Surrogate-model predictions:

Zn0.1875Mg0.8125S0.1875Se0.8125/In0.6875Al0.125Ga0.1875As0.3125P0.6875, strained to InP (001)
functional: ML-HSE06 with spin–orbit coupling
remark: this method failed a lab check
electron barrier from the first layer into the second: -0.59 eV

In0.5Al0.1875Ga0.3125As/In0.8125Al0.1875P on GaSb(001)
functional: ML-HSE06 with spin–orbit coupling
remark: this method failed a lab check
electron barrier from the first layer into the second: 0.42 eV

In0.875Ga0.125As/Cd0.9375Mg0.0625Se on GaSb(001)
functional: ML-HSE06 with spin–orbit coupling
remark: this method failed a lab check
electron barrier from the first layer into the second: 0.38 eV

AlAsP (P content 43.75%)/InAlAs (In content 18.75%), strained to In0.125Ga0.875As (001)
functional: ML-HSE06 with spin–orbit coupling
remark: this method failed a lab check
electron barrier from the first layer into the second: 0.34 eV

InAs0.4375P0.5625/AlAs on AlAs0.77Sb0.23(110)
functional: ML-HSE06 with spin–orbit coupling
remark: this method failed a lab check
electron barrier from the first layer into the second: 0.56 eV

In0.625Ga0.375As0.125P0.875/In0.1875Ga0.8125P0.5Sb0.5, strained to In0.375Al0.625As (001)
functional: ML-HSE06 with spin–orbit coupling
remark: this method failed a lab check
electron barrier from the first layer into the second: 0.32 eV

InAlP (In content 93.75%)/Al0.6875Ga0.3125As0.6875P0.3125, strained to InP (001)
functional: ML-HSE06 with spin–orbit coupling
remark: this method failed a lab check
electron barrier from the first layer into the second: 0.19 eV

In0.5Ga0.5As0.4375P0.5625/In0.1875Al0.8125As0.4375P0.5625, strained to AlAs0.3125P0.6875 (001)
functional: ML-HSE06 with spin–orbit coupling
remark: this method failed a lab check
electron barrier from the first layer into the second: -0.08 eV

SiGe (Ge content 3.125%)/SiGe (Ge content 18.75%), strained to Si0.3125Ge0.6875 (001)
functional: ML-HSE06 with spin–orbit coupling
remark: this method failed a lab check
electron barrier from the first layer into the second: 0.13 eV

ZnCdSe (Zn content 25%)/ZnSeTe (Te content 81.25%), strained to GaSb (001)
functional: ML-HSE06 with spin–orbit coupling
remark: this method failed a lab check
electron barrier from the first layer into the second: 0.99 eV

Cd0.9375Mg0.0625S0.5Te0.5/InAs, strained to GaSb (001)
functional: ML-HSE06 with spin–orbit coupling
remark: this method failed a lab check
electron barrier from the first layer into the second: -0.66 eV

AlPSb (Sb content 18.75%)/Hg0.25Zn0.625Mg0.125S0.5Se0.5, strained to GaAs (001)
functional: ML-HSE06 with spin–orbit coupling
remark: this method failed a lab check
electron barrier from the first layer into the second: -0.33 eV

InGaAs (In content 6.25%)/Al0.375Ga0.625As0.9375P0.0625, strained to AlP0.875Sb0.125 (001)
functional: ML-HSE06 with spin–orbit coupling
remark: this method failed a lab check
electron barrier from the first layer into the second: 0.27 eV

AlAsSb (Sb content 31.25%)/HgMgSe (Hg content 37.5%), strained to InAs (001)
functional: ML-HSE06 with spin–orbit coupling
remark: this method failed a lab check
electron barrier from the first layer into the second: -0.67 eV

SiSn (Sn content 9.375%)/GaP, strained to GaAs (110)
functional: ML-HSE06 with spin–orbit coupling
remark: this method failed a lab check
electron barrier from the first layer into the second: 0.41 eV

In0.125Ga0.875As0.8125Sb0.1875/GaAs, strained to InP (110)
functional: ML-HSE06 with spin–orbit coupling
remark: this method failed a lab check
electron barrier from the first layer into the second: -0.07 eV